Surrogate-model predictions

* C15 YNi2(110)/fcc Pt(110) stack: ML-predicted r²SCAN+rVV10 work of separation per unit area 5.1 J/m2
* Pmmn Cu3Ge(100) on I-42d CuBSe2(103): ML-predicted r²SCAN+rVV10 (remark: this method failed a lab check: work of separation) work of separation per unit area 1.2 J/m2
* Sn-terminated Ti2SnC(0001)/Ti(0001) interface: ML-predicted r²SCAN+rVV10 (remark: this method has passed no lab check, and failed one on pairs that react) interface separation energy 3.6 J/m2
* P63/mmc NbSe2(0001) on P63/mmc InGaO3(0001): ML-predicted r²SCAN+rVV10 (remark: this method failed a lab check: work of separation) work of separation per unit area 0.3 J/m2
* cubic YIr2(111)/monoclinic NbAs2(001) stack: ML-predicted r²SCAN+rVV10 work of separation per unit area 3.5 J/m2
* cubic LaPb3(100)/rhombohedral Sr2NI(0001) stack: ML-predicted r²SCAN+rVV10 (remark: this method failed a lab check: work of separation) work of separation per unit area 0.4 J/m2
* cubic Fe(100)/trigonal La2O3(0001) stack: ML-predicted r²SCAN+rVV10 (remark: this method failed a lab check: work of separation) work of separation per unit area 1.2 J/m2
* tetragonal FePt(101)/orthorhombic Ag2GeO3(001) stack: ML-predicted r²SCAN+rVV10 (remark: this method failed a lab check: work of separation) work of separation per unit area 2.2 J/m2
* marcasite-type CuSe2(010)/hexagonal Pd2Ge(10-10) stack: ML-predicted r²SCAN+rVV10 work of separation per unit area 1.4 J/m2
* fcc Cu(111)/α-Ti2Se(010) stack: ML-predicted r²SCAN+rVV10 work of separation per unit area 2.7 J/m2
* body-centered tetragonal In(101)/tetragonal MnO2(100) stack: ML-predicted r²SCAN+rVV10 (remark: this method failed a lab check: work of separation) work of separation per unit area 1.3 J/m2
* tetragonal HfH2(101)/hexagonal YCuO2(10-10) stack: ML-predicted r²SCAN+rVV10 (remark: this method failed a lab check: work of separation) work of separation per unit area 1.3 J/m2
* bcc Li(110)/zinc-blende AlSb(111)A stack: ML-predicted r²SCAN+rVV10 (remark: this method failed a lab check: work of separation) work of separation per unit area 1.4 J/m2
* CrB-type NiB(010)/orthorhombic Ru4Si3(001) stack: ML-predicted r²SCAN+rVV10 work of separation per unit area 3.4 J/m2
* tetragonal Nb5Ge3(110)/α-V2C(110) stack: ML-predicted r²SCAN+rVV10 work of separation per unit area 4.8 J/m2
* Pnma NaMgF3(001) on Fd-3m La2Hf2O7(110): ML-predicted r²SCAN+rVV10 work of separation per unit area 0.8 J/m2
* fcc Ag(111)/rhombohedral NaNO3(0001) stack: ML-predicted r²SCAN+rVV10 (remark: this method failed a lab check: work of separation) work of separation per unit area 0.4 J/m2
* tetragonal CuGaSe2(101)/tetragonal ZnSiAs2(101) stack: ML-predicted r²SCAN+rVV10 work of separation per unit area 0.6 J/m2
* hexagonal PdTe(10-10)/orthorhombic PbZrO3(100) stack: ML-predicted r²SCAN+rVV10 (remark: this method failed a lab check: work of separation) work of separation per unit area 0.4 J/m2
* α-Po(100)/tetragonal CuInS2(110) stack: ML-predicted r²SCAN+rVV10 (remark: this method failed a lab check: work of separation) work of separation per unit area 0.6 J/m2
* monoclinic Co2Al9(101)/hexagonal MoS2(0001) stack: ML-predicted r²SCAN+rVV10 (remark: this method failed a lab check: work of separation) work of separation per unit area 1.2 J/m2
* cubic ScAl3(111)/tetragonal Ti3Ge(101) stack: ML-predicted r²SCAN+rVV10 work of separation per unit area 2.9 J/m2
* hexagonal ZnS(0001)A/trigonal CaI2(0001) stack: ML-predicted r²SCAN+rVV10 work of separation per unit area 0.2 J/m2
* hexagonal Pt2Ge(10-10)/tetragonal HfSiS(001) stack: ML-predicted r²SCAN+rVV10 work of separation per unit area 1.2 J/m2
* β-TeO3(0001)/rhombohedral RbNdS2(0001) stack: ML-predicted r²SCAN+rVV10 work of separation per unit area 0.8 J/m2
* ε-TaN-type TaN(10−11)/W(110) interface: ML-predicted r²SCAN+rVV10 (remark: this method has passed no lab check, and failed one on pairs that react) interface separation energy 4.3 J/m2
* cubic TiW(111) [bcc (111)]/cubic YB12(100) stack: ML-predicted r²SCAN+rVV10 work of separation per unit area 4.6 J/m2
* P-6m2 GaSe(0001) on C2/c LuNbO4(110): ML-predicted r²SCAN+rVV10 work of separation per unit area 0.4 J/m2
* Pm-3m PrMg(100) on P63/mmc Pt2B(0001): ML-predicted r²SCAN+rVV10 work of separation per unit area 3.6 J/m2
* Pnma Ca2Sn(100) on P-31m CdAs2O6(10-12): ML-predicted r²SCAN+rVV10 work of separation per unit area 2.8 J/m2
* In(101) on LiYF4(101) (scheelite structure): ML-predicted r²SCAN+rVV10 (remark: this method failed a lab check: a work of adhesion's change between two substrates) interface separation energy 0.3 J/m2
* tetragonal Zr2Si(101)/rhombohedral RbNdSe2(10-11) stack: ML-predicted r²SCAN+rVV10 (remark: this method failed a lab check: work of separation) work of separation per unit area 1.1 J/m2